Pt3B (space group P6322); ML-r²SCAN; bulk modulus K: 240 GPa